Values estimated by a neural network for materials that may not exist (not simulated directly)

Within ML-r2SCAN with HSE06 band edges, a Sr-for-Ag substitution (SrAg) in AgZn3GaS5 in P1, No. 1 (remark: further charges may be stable) is found to have a trap level Et − Ev (1+/0) of 2.84 eV.

A F-for-O substitution (FO) in ordered Sr0.8Ca0.2O in I4/m, No. 87 was studied in ML-r2SCAN with HSE06 band edges (remark: further charges may be stable), where its trap level Et − Ev (1+/0) equals 4.88 eV.

A Br-for-O substitution (BrO) in CaLu3AlSiO9 in P21/c, No. 14 was studied in ML-r2SCAN with HSE06 band edges (remark: further charges may be stable), where its trap level Et − Ev (1+/0) equals 5.33 eV.

F on O's site in Bi2(SeO3)3 in P21/c was studied in ML-DFT-HSE06 (remark: further charges may be stable), where its trap level Et − Ev (1+/0) equals 2.50 eV.

Within ML-r2SCAN+rVV10 with HSE06 band edges, interstitial Al in BeAlPTe in R3m (remark: further charges may be stable) is found to have a trap level Et − Ev (1+/0) of 2.00 eV.

A Ga-for-Ge substitution (GaGe) in Cu2HgGeSeS3 in Cm, No. 8 was studied in ML-DFT-HSE06 (remark: further charges may be stable), where its trap level Et − Ev (1+/0) equals 0.01 eV.

A Zn-for-Cu substitution (ZnCu) in Cu3GaAl2Se6 in C2, No. 5 was studied in ML-r2SCAN with HSE06 band edges (remark: further charges may be stable), where its trap level Et − Ev (1+/0) equals 1.86 eV.

Within ML-DFT-HSE06, a Si-for-Ga substitution (SiGa) in ordered AgGa0.5Al0.5S2 in I-4, No. 82 (remark: further charges may be stable) is found to have a trap level Et − Ev (1+/0) of 2.65 eV.

A Mg-for-Cu substitution (MgCu) in Cs2CuCdInS4 in Cc, No. 9 was studied in ML-r2SCAN with HSE06 band edges (remark: further charges may be stable), where its trap level Et − Ev (1+/0) equals 2.22 eV.

A S-site vacancy (VS) in Li2ZnSeS in P3m1, No. 156 was studied in ML-DD-RSH-CAM (remark: further charges may be stable), where its trap level Et − Ev (1+/0) equals 2.12 eV.

Within ML-r2SCAN with HSE06 band edges, Ni on Mg's site in MgTiO3 in R-3 (remark: further charges may be stable) is found to have a trap level Et − Ev (1+/0) of 1.49 eV.

A N-for-O substitution (NO) in Gd2TiO5 in Pnma, No. 62 was studied in ML-r2SCAN with HSE06 band edges (remark: further charges may be stable), where its trap level Et − Ev (1+/0) equals 1.81 eV.

A Ti-for-vanadium substitution (Ti_V) in calcium metavanadate in C2/m, No. 12 was studied in ML-DFT-HSE06 (remark: further charges may be stable), where its trap level Et − Ev (1+/0) equals 1.39 eV.

Within ML-DFT-HSE06, a P-for-Se substitution (PSe) in tungsten(IV) selenide in P6222, No. 180 (remark: further charges may be stable) is found to have a trap level Et − Ev (1+/0) of 0.01 eV.

Within ML-DFT-HSE06, a N-site vacancy (VN) in calcium carbodiimide in I-4m2, No. 119 (remark: further charges may be stable) is found to have a trap level Et − Ev (1+/0) of 3.81 eV.

Within ML-r2SCAN with HSE06 band edges, an Y-for-Li substitution (YLi) in Li2PdO2 in Immm, No. 71 (remark: further charges may be stable) is found to have a trap level Et − Ev (1+/0) of 2.17 eV.

A Se interstitial (Se_i) in Cd2ZnSe3 in Cmc21, No. 36 was studied in ML-DFT-HSE06 (remark: further charges may be stable), where its trap level Et − Ev (1+/0) equals 0.34 eV.

Within ML-DD-RSH-CAM, P on Al's site in AlMoS3 in R-3 (remark: further charges may be stable) is found to have a trap level Et − Ev (1+/0) of 0.83 eV.

Within ML-r2SCAN with HSE06 band edges, a La-for-Sr substitution (LaSr) in Sr2CoTaO6 in Cm, No. 8 (remark: further charges may be stable) is found to have a trap level Et − Ev (1+/0) of 2.77 eV.

A Cr-for-Li substitution (CrLi) in LiBeN in P21/c, No. 14 was studied in ML-r2SCAN with HSE06 band edges (remark: further charges may be stable), where its trap level Et − Ev (1+/0) equals 2.74 eV.

Within ML-DFT-HSE06, a P-on-In antisite defect (PIn) in ordered Al0.25In0.75As0.5P0.5 in P3m1, No. 156 (remark: further charges may be stable) is found to have a trap level Et − Ev (1+/0) of 0.97 eV.

A H interstitial (H_i) in Na3SbO3 in I-43m, No. 217 was studied in ML-r2SCAN with HSE06 band edges (remark: further charges may be stable), where its trap level Et − Ev (1+/0) equals 2.24 eV.

Within ML-r2SCAN with HSE06 band edges, a F-for-S substitution (FS) in Ag2MgS4 in I41/a, No. 88 (remark: further charges may be stable) is found to have a trap level Et − Ev (1+/0) of 0.60 eV.

A S-for-P substitution (SP) in Ca5Al2P6 in Pbam, No. 55 was studied in ML-DFT-HSE06 (remark: further charges may be stable), where its trap level Et − Ev (1+/0) equals 0.89 eV.

Within ML-r2SCAN with HSE06 band edges, a Hg-on-Be antisite defect (HgBe) in HgBe4TeSe3 in Cm, No. 8 (remark: further charges may be stable) is found to have a trap level Et − Ev (1+/0) of 0.01 eV.

A F-for-O substitution (FO) in ordered In1.5Al0.5O3 in R-3, No. 148 was studied in ML-r2SCAN with HSE06 band edges (remark: further charges may be stable), where its trap level Et − Ev (1+/0) equals 3.31 eV.

Within ML-DFT-HSE06, a Dy-for-Cd substitution (DyCd) in ordered CdSn0.5Si0.5As2 in I-4, No. 82 (remark: further charges may be stable; 4f levels left out) is found to have a trap level Et − Ev (1+/0) of 0.89 eV.

A Ti-for-Al substitution (TiAl) in Al2Si2O7 in C2/c, No. 15 was studied in ML-DFT-HSE06 (remark: further charges may be stable), where its trap level Et − Ev (1+/0) equals 3.35 eV.

Within ML-DD-RSH-CAM, a Se-for-P substitution (SeP) in AlGeP in P3m1, No. 156 (remark: further charges may be stable) is found to have a trap level Et − Ev (1+/0) of 1.29 eV.

An O-site vacancy (VO) in Sr2NpZrO6 in C2/m, No. 12 was studied in ML-DD-RSH-CAM (remark: further charges may be stable), where its trap level Et − Ev (1+/0) equals 3.76 eV.

Within ML-DD-RSH-CAM, a Sb-for-Te substitution (SbTe) in Te2SO7 in Pmn21, No. 31 (remark: further charges may be stable) is found to have a trap level Et − Ev (1+/0) of 1.95 eV.

Within ML-r2SCAN with HSE06 band edges, Mg on Cu's site in CuGaSe2 in I-42d (remark: further charges may be stable) is found to have a trap level Et − Ev (1+/0) of 1.35 eV.